Surrogate-model predictions

When P63/mcm Sc5Si3(10-10) on I41/amd YSi2(001) is calculated with estimated r2SCAN+rVV10, the work of separation is 2.67 J/m². We ran estimated r2SCAN+rVV10 on a film of Nb₂GaC (0001) on CuAu₃ (111) and found that its work of separation is 3.8 J/m².